Properties predicted by machine learning (not first-principles results)

ML-r2SCAN meta-GGA run on Na2LiScCl6 (space group R3) finished: splitting between the lowest and second-lowest conduction bands = 0.0 eV
ML-r2SCAN+rVV10 run on PbF2 (space group C2/c) finished: splitting between the lowest and second-lowest conduction bands = 0.7 eV